Surrogate-model predictions for real and hypothetical materials (not simulated directly):

Crystal & Theory & Remark & Electron barrier from the first layer into the second [eV] \\
\hline
AlAs0.6875P0.3125/In0.5625Ga0.4375As0.9375P0.0625 on InP(110) & ML-HSE06 + SOC & this method failed a lab check & -0.51 \\